Neural-network predictions for known or invented materials (not simulated directly)

With ML-r²SCAN, we obtain for SrPt2TiAg2 (P-3m1) a R(650 nm) of 51.7 %.
Calculations on Ni2VAg (Fm-3m) with ML-r²SCAN yield a volumetric mass density of 8.97 g/cm³.
Calculations on HfCo2Pd (P4/mmm) with ML-r²SCAN yield an interband ε_2 at 5 eV of 9.0.
Calculations on YAg2Nd2 (I4/mmm) with ML-r²SCAN yield a hydrostatic bulk modulus of 56 GPa.
Calculations on MgBeO2 (P-4m2) with ML-r²SCAN yield an elastic modulus c33 of 215 GPa.
With ML-r²SCAN, we obtain for ScFe3Si2 (P6/mmm) an imaginary part of the dielectric function at 633 nm of 22.4.
With ML-r²SCAN, we obtain for V3C10 (P-3) a first (lowest) plasmon energy of 15.8 eV.
With ML-r2SCAN+rVV10, we obtain for NiAl(110) on a La-terminated La2SiO5(010) substrate a vertical distance across the interface of 2.15 angstrom.
Calculations on Ti3C2Ir2 (R3m) with ML-r²SCAN yield an unscreened free-carrier plasma energy ħω_p of 3.52 eV.
With ML-r2SCAN+U, we obtain for Ba2OsO2(PO4)2 (C2/m) a volumetric mass density of 4.99 g/cm³.
With ML-r²SCAN, we obtain for Ra2SnOF6 (Cc) (at 300 K) a frequency at 90% cumulative lattice thermal conductivity of 207 cm⁻¹.
With ML-r²SCAN, we obtain for La5Si6 (R-3m) an interband ε_2 at 3 eV of 13.5.
With ML-r²SCAN, we obtain for SrHf3Ni3Mo2Ir3 (F-43m) an elastic modulus c11 of 271 GPa.
Calculations on K2Zn3PdRu2 (Pmn21) with ML-r2SCAN+rVV10 yield a lowest energy among non-FM spin configurations, referenced to FM of -4 meV per magnetic atom.
Calculations on Ba2Sr2Ca3Ga3Pd8 (C2) with ML-r²SCAN yield an ω_p,min of 2.11 eV.
Calculations on CaFeO3 (P-31m) with ML-r²SCAN yield a ρλ product along the best axis of 64.1 ×10⁻¹⁶ Ω m².